Estimates for ideal, clean interfaces

HoTl(110) covered by Ta3AlC2(0001) by ML-estimated r2SCAN+rVV10 → W_sep 3.3 J m⁻²
MnPt(001) covered by Ag(110) by ML-estimated r2SCAN+rVV10 → W_sep 2.8 J m⁻²
MgO(100) covered by TiSe(10-10) by ML-estimated r2SCAN+rVV10 (remark: this method failed a lab check: work of separation) → W_sep 0.3 J m⁻²
Cu3Al(100) covered by TiTc(100) by ML-estimated r2SCAN+rVV10 → W_sep 3.6 J m⁻²
V3B4(112) covered by cubic NbN(100) by ML-estimated r2SCAN+rVV10 → W_sep 3 J m⁻²
hexagonal La(0001) covered by AuSn(10-10) by ML-estimated r2SCAN+rVV10 → W_sep 2.7 J m⁻²
P63/mmc Ta4AlC3(0001) on Pnnm RuAs2(001) by ML-estimated r2SCAN+rVV10 (remark: this method failed a lab check: work of separation) → W_sep 4.2 J m⁻²
KHoS2(0001) covered by cubic CdS(111)A by ML-estimated r2SCAN+rVV10 → W_sep 0.4 J m⁻²
R-3m CaUO4(01-12) on P-3m1 Ge2Sb2Te5(0001) by ML-estimated r2SCAN+rVV10 → W_sep 0.2 J m⁻²
F-43m ZnS(111)A on R-3m NaYS2(0001) by ML-estimated r2SCAN+rVV10 → W_sep 0.8 J m⁻²
MoP(0001) covered by In(110) by ML-estimated r2SCAN+rVV10 → W_sep 3.2 J m⁻²
InTaO4(010) covered by Nb3B4(001) by ML-estimated r2SCAN+rVV10 (remark: this method failed a lab check: work of separation) → W_sep 3 J m⁻²
P4/mmm MnPd(001) on F-43m TiPtGe(100) by ML-estimated r2SCAN+rVV10 (remark: this method failed a lab check: work of separation) → W_sep 2.9 J m⁻²
MgAl2O4(100) covered by CoPt(001) by ML-estimated r2SCAN+rVV10 (remark: this method failed a lab check: work of separation) → W_sep 2.1 J m⁻²
Al(111) on a ZrO2(100) (polar orthorhombic hafnia type) substrate by ML-estimated r2SCAN+rVV10 (remark: this method failed a lab check: a work of adhesion's change between two substrates) → W_sep 1.3 J m⁻²
GaF3(0001) covered by BaBr2(001) by ML-estimated r2SCAN+rVV10 → W_sep 0.9 J m⁻²